Estimates from a network trained on simulations for possibly hypothetical materials:

[ML-r2SCAN] Os5Bi3O (space group P63/mcm), (10-12) surface: work function = 4.14 eV
[ML-r2SCAN] Mg₅PdIn₄(112) surface (space group P4/mmm, No. 123): work function = 3.82 eV
[ML-PBEsol] La₃Zr₂GaAg₃Sn₃(101̄5) surface (space group P6₃/mmc, No. 194): work function = 3.64 eV
[ML-r2SCAN] Ca₃ZnSi₂(101̄) surface (space group P2₁/m, No. 11): work function = 2.84 eV